These calculated values have been blurred a little, so none is exact

| Formula | Case | Functional | Complex binding energy for Sc_Hf^-1 + W_Hf^0 ⇌ (Sc_Hf–W_Hf)^-1 (> 0 is attractive) [eV] |
|---|---|---|---|
| monoclinic HfO2 | Sc_Hf–W_Hf complex | approximate HSE06 hybrid DFT | 0 |